Estimates, from a fitted model

ML-estimated modulus of compression [GPa]
Sc2GeS5: 59
Mn0.9Cr0.1: 110
Dy2O7SrY2: 140
HfPHO4: 68
LaGe12Fe4: 110
LiInCr3.84Y0.16O8: 190
Mg2SrNaF7: 71
Rh5Si3: 220